Values estimated by a neural network for materials that may not exist (not first-principles results).

* MgTi2O5 (110)/trigonal La2O3 (0001): ML-r2SCAN+rVV10 with HSE06 band edges barrier height for holes going from MgTi2O5 to La2O3 -0.69 eV